Surrogate-model predictions

crystal; functional; work of separation W_sep [J/m^2]
film of Ti3O(0001) [P-31c] on Pt2B(0001) [P63/mmc]; estimated r²SCAN+rVV10; 5.96
film of gold(111) [Fm-3m] on YIr2(111) [Fd-3m]; estimated r²SCAN+rVV10; 3.35
film of YGa2(10-11) [P6/mmm] on cadmium(0001) [P63/mmc]; estimated r²SCAN+rVV10; 1.48
film of ThNi2(0001) [P6/mmm] on LuRh2(111) [Fd-3m]; estimated r²SCAN+rVV10; 3.99